Machine-learning estimates for materials that may not exist

Calculations on NiV₄O₁₁ in #14 with ML-r2SCAN+U yield a shear modulus of 34 GPa.
With ML-r2SCAN+rVV10 with HSE06 band edges, we obtain for YCrO₃(110) covered by MgSiN₂(010) a valence offset (film less substrate) of 0.6 eV.